Machine-learning estimates, not calculations

Calculations on FeRh(100) deposited on Ca4Al6O13(100) with estimated r2SCAN+rVV10 (remark: this method failed a lab check: work of separation) yield a work of separation of 1.56 J/m².
With estimated r2SCAN+rVV10, we obtain for hexagonal Co(10-11) deposited on LiCl(100) (remark: this method failed a lab check: work of separation) a work of separation of 0.43 J/m².
Calculations on Sc2C(0001) deposited on SrGa4(101) with estimated r2SCAN+rVV10 yield a work of separation of 2.47 J/m².
With estimated r2SCAN+rVV10, we obtain for Pm-3n Nb3Ge(111) on Pm-3n W(111) a work of separation of 6.16 J/m².
With estimated r2SCAN+rVV10, we obtain for Nb(110) deposited on AgScSe2(10-10) (remark: this method failed a lab check: work of separation) a work of separation of 2.37 J/m².
Calculations on TiAl(101) on ZrC(110) (rock salt structure) with estimated r2SCAN+rVV10 (remark: this method has passed no lab check, and failed one on pairs that react) yield a work of separation of 3.91 J/m².
Calculations on Sn(100) deposited on InVO4(010) with estimated r2SCAN+rVV10 (remark: this method failed a lab check: work of separation) yield a work of separation of 0.97 J/m².
With estimated r2SCAN+rVV10, we obtain for Cmcm FeAl6(001) on P-3m1 Ta2C(0001) a work of separation of 4.23 J/m².
With estimated r2SCAN+rVV10, we obtain for TbMg(110) deposited on AgAlTe2(101) (remark: this method failed a lab check: work of separation) a work of separation of 1.48 J/m².
With estimated r2SCAN+rVV10, we obtain for Zn3P2(001) deposited on SrO(100) a work of separation of 0.78 J/m².
Calculations on NbP(001) deposited on CuAl2(110) with estimated r2SCAN+rVV10 yield a work of separation of 3.74 J/m².
Calculations on an Al(001) coating on Sr-terminated orthorhombic perovskite-type SrZrO3(010) with estimated r2SCAN+rVV10 (remark: this method failed a lab check: a work of adhesion's change between two substrates) yield a work of separation of 1.06 J/m².